Crystal	Space group	Case	Method	Remark	Result
melt-quenched amorphous La0.53Al0.47O1.5	-	-	ML-r2SCAN meta-GGA	a learned potential made the glass	formation energy -3.40 eV/atom
cubic Ba6Fe8B11Ru2	I-43m, cubic	-	ML-r2SCAN meta-GGA	-	ΔH_f -0.07 eV/atom
In0.75Ga0.25As0.8125Sb0.1875/Al0.3125Ga0.6875As0.1875Sb0.8125 heterojunction on Al0.5Ga0.5As0.25Sb0.75(001)	-	-	ML-HSE06+SOC	this method failed a lab check	valence band discontinuity ΔE_v (positive if higher in In0.75Ga0.25As0.8125Sb0.1875) -0.20 eV
triclinic RaY2Si3O10	P-1, triclinic	Va_{O} defect, at the chemical potential limit most favorable to the defect	ML-r2SCAN with HSE06 band edges	further charges may be stable	energy of defect formation with the Fermi level at the gap centre 1.02 eV
tetragonal CuInS2(101) on top of hexagonal MoTe2(0001), lattice match 2	-	-	ML-r2SCAN+rVV10 with HSE06 band edges	-	valence band discontinuity ΔE_v (positive if higher in CuInS2) -0.43 eV
monoclinic MgSc2HfN4	P2/m, monoclinic	-	ML-r2SCAN meta-GGA	-	ε_∞ 8.6
melt-quenched amorphous Ge0.62Si0.22Zr0.16O2	-	-	ML-r2SCAN+rVV10	a learned potential made the glass	ρ 3.58 g cm⁻³
monoclinic Ba6Mn5O13	C2, monoclinic	-	ML-r2SCAN meta-GGA	-	low-frequency dielectric constant 17.0
P2/c ScNbO4(110) on P61 In2Se3(10-10)	-	-	ML-r2SCAN+rVV10 with HSE06 band edges	-	valence band discontinuity ΔE_v (positive if higher in ScNbO4) -2.46 eV
monoclinic BiGaRh2S6	P21/m, monoclinic	Rh_{Ga} defect	ML-r2SCAN with HSE06 band edges	further charges may be stable	trap level E_t − E_v (+1/0) 0.39 eV
crystalline Au3Ni/a-HfO2 stack, with 7 O/nm² at the interface	-	-	ML-r2SCAN meta-GGA	a learned potential made the glass; this method failed a lab check	metal gate effective work function 6.28 eV
hexagonal Ba3NiSb2O9	P63/mmc, hexagonal	(0001) slab, from the bulk band edges	ML-r2SCAN+U	-	valence band maximum below the vacuum level 5.27 eV